Machine-learning estimates, not calculations

compound; symmetry; case; theory; result
SiC; P63mc; interstitially diffusing Ni with charge +1, 4H; ML-HSE06; hopping barrier for long-range diffusion 1.65 eV
monoclinic HfO2; P21/c; N interstitial paired with the N_i defect at nearest-neighbour distance; ML-predicted HSE06; binding energy when E_F lies at mid-gap 1.32 eV